Learned estimates of DFT results for possibly hypothetical materials (not simulated directly):

Calculations on a Pt$_3$Si(10$\bar{1}$) (C2/m)/NaTmS$_2$(0001) (R$\bar{3}$m) stack with ML-r2SCAN+rVV10 with HSE06 band edges (remark: this method failed a lab check; 4f levels left out) yield a hole barrier of 0.68 eV.
Calculations on a ZrTe$_2$(0001) (P$\bar{3}$m1)/As$_2$O$_5$(100) (P2$_1$2$_1$2$_1$) stack with ML-r2SCAN+rVV10 with HSE06 band edges (remark: this method failed a lab check) yield a hole barrier of 3.54 eV.
Calculations on P-31m Ta2N(0001) on Fm-3m PbS(111) with ML-r2SCAN+rVV10 with HSE06 band edges (remark: this method failed a lab check) yield a hole barrier of 0.75 eV.
With ML-r2SCAN+rVV10 with HSE06 band edges, we obtain for a NbSe$_2$(0001) (P6$_3$/mmc)/InGaN$_2$(010) (Pmc2$_1$) [wurtzite (10-10)] stack (remark: this method failed a lab check) a hole barrier of 0.85 eV.